formula & symmetry & case & functional & remark & result \\
\hline
monoclinic Li3CuBeS3 & Cm, No. 8 & calculated at 300 K & ML-r2SCAN+rVV10 & - & isotopically pure lattice thermal conductivity 2.88 W/(m K) \\
Ti2AuGa5 & C2/c & - & ML-r²SCAN & - & shear modulus 57 GPa \\
melt-quenched amorphous In27Ta23Se50 (at.%) & - & - & ML-r²SCAN & a learned potential made the glass & static dielectric constant 22.5 \\
Ca5MgTe6 & C2/m & (131) surface, from the bulk band edges & ML-HSE & - & ionization potential 4.96 eV \\
tetragonal ZrTaB4 & P4/mbm, No. 127 & - & ML-r²SCAN & - & shear modulus 217 GPa \\
amorphous ZrScO3 on Si & - & - & ML-r2SCAN with hybrid band edges & a learned potential made the glass; this method failed a lab check & electron barrier 1.35 eV \\
tetragonal Sc4AsGe & P4/mcc, No. 124 & - & ML-r²SCAN & - & energy of formation -0.89 eV per atom \\
melt-quenched amorphous In2O3–ZnO–Ga2O3 (64.1 mol% In2O3, 29.1 mol% ZnO, 6.8 mol% Ga2O3) & - & - & ML-r2SCAN+rVV10 & a learned potential made the glass & density 6.62 g/cm³ \\
cubic TaC (100) on orthorhombic SrZrO3 (010) & - & - & ML-r2SCAN+rVV10 with HSE06 band edges & this method failed a lab check & electron barrier 1.26 eV \\
cubic SrSe (100) covered by tetragonal TeO2 (101) & - & - & ML-r2SCAN+rVV10 with HSE06 band edges & - & valence offset (film less substrate) -1.81 eV \\
GaAsP (P content 31.25%)/In0.1875Al0.8125As0.125P0.875 heterojunction (substrate: InP(001)) & - & - & ML-HSE06 with spin–orbit coupling & this method failed a lab check & electron barrier from the first layer into the second 0.06 eV \\
orthorhombic C4H4ScN4O6 & Pmna, No. 53 & - & ML-r2SCAN+rVV10 and HSE06 & - & static permittivity 4.88 \\
amorphous Al0.5Ni0.5O1.5N0.17 on GaN & - & - & ML-r2SCAN with hybrid band edges & a learned potential made the glass; this method failed a lab check & electron barrier 1.85 eV \\
P2Se3 (010) (P21/c) with a cubic Mo3Si (100) overlayer & - & - & ML-r2SCAN+rVV10 & this method failed a lab check & work of separation 2.45 J/m² \\
trigonal BaSrYNbO6 & P3, No. 143 & - & ML-r2SCAN, averaged at 300 K, over all directions & - & mean hole mass 4.0 mₑ \\
hexagonal TbSc2Al3Cu3 & P-62m, No. 189 & - & ML-r²SCAN & 4f levels left out & estimated band gap 0.00 eV \\
trigonal ZnSnTeO6 & P312, No. 149 & - & ML-r²SCAN & - & static permittivity 13.0 \\
K2NaCrO4 & P21/m & (100) surface, from the bulk band edges & ML-HSE & - & ionization potential 3.54 eV \\
hexagonal NbMnB4(20-23) & P6/mmm, No. 191 & - & ML-r²SCAN & - & surface energy 2.27 J/m² \\
tetragonal TiPd3Zn2 & P4/mmm, No. 123 & - & ML-r²SCAN & - & energy of formation -0.59 eV per atom \\
monolayer WSi2N4 on PdBi2 & - & - & ML-r2SCAN+rVV10 with HSE06 band edges & this method failed a lab check & electron barrier 0.69 eV \\
BaCoF & Cmcm & - & ML-r2SCAN+rVV10 & - & plasma frequency 1.24 eV \\
Li3Ca2US6 & C2/m & - & ML-r²SCAN & - & electronic permittivity 5.15 \\
PbSn0.5Ti0.5O3/BiGa0.25Sc0.75O3 heterojunction (substrate: KNbO3(001)) & - & - & an ML model of a dielectric-dependent hybrid with spin–orbit coupling & this method failed a lab check & electron barrier from the first layer into the second 0.42 eV \\
ζ-Fe2N-type W2C (101)–Co (0001) interface & - & - & ML-r2SCAN+rVV10 & this method failed a lab check & work of separation 4.16 J/m² \\
orthorhombic HfSi (001) on rhombohedral FeBO3 (0001) & - & - & ML-r2SCAN+rVV10 with HSE06 band edges & this method failed a lab check & electron barrier 0.96 eV \\
triclinic MgTiCuSiO6(1-10) & P-1, No. 2 & - & ML-r²SCAN & - & surface energy 0.97 J/m² \\
Ta(110) on Si-ended Mo5Si3(110) (W5Si3 structure) & - & - & ML-r2SCAN+rVV10 & this method failed a lab check & work of separation 4.44 J/m² \\
tetragonal MoO2 (100) on rhombohedral RbSmO2 (0001) & - & - & ML-r2SCAN+rVV10 with HSE06 band edges & this method failed a lab check; 4f levels left out & electron barrier 4.14 eV \\
monoclinic Ta2MoN5 & C2/m, No. 12 & - & ML-r²SCAN & - & plasma frequency 2.18 eV \\
melt-quenched amorphous HfO2–TeO2 (86 mol% HfO2, 14 mol% TeO2) & - & - & ML-r2SCAN+rVV10 & a learned potential made the glass & density 8.76 g/cm³ \\
KCdSb & P4/nmm & Sr on K's site & ML-r2SCAN+rVV10 with HSE06 band edges & further charges may be stable & transition level above valence band (+1/0) 0.32 eV \\